## Ba3In(AcO3)3 (R-3)
ML-r2SCAN results
static εr: 23.7

## LiAlCr2V2O8 (C2221)
ML-r2SCAN+U and HSE06 results
static εr: 11.4

## Ca2MgO3 (P63/mmc)
ML-r2SCAN and HSE06 results
static εr: 14.3

## VO(AsO4) (vanadyl arsenate) (P212121)
ML-r2SCAN results
static εr: 12.3

## Ta2Ni3Se8 (Pbam)
ML-r2SCAN and r2SCAN+rVV10 results
static εr: 15.5

## Cs2LiAsO4 (Cmc21)
ML-r2SCAN results
static εr: 7.6

## ordered CuTe0.5Se0.5S (Cc)
ML-r2SCAN and r2SCAN+rVV10 results
static εr: 15.8

## Ag2BeSiS4 (I-42m)
ML-r2SCAN results
static εr: 8.3

## BaSr2HgSe4 (P213)
ML-r2SCAN and r2SCAN+rVV10 results
static εr: 13.8

## MgFe2GeN4 (I-42m)
ML-r2SCAN results
static εr: 13.1

## SrMnRu2O6 (C2/c)
ML-r2SCAN+U, with HSE06's ε∞ results
static εr: 14.5

## YBO3 (P42/m)
ML-r2SCAN results
static εr: 11.3